Estimated by a model fitted to DFT

monoclinic HfO₂, defect pair of vanadium at an interstitial site and Si incorporated on the Hf sublattice by ML-HSE06 hybrid DFT (remark: shallow levels aren't counted) => ε(1+/0) − Ev 3.95 eV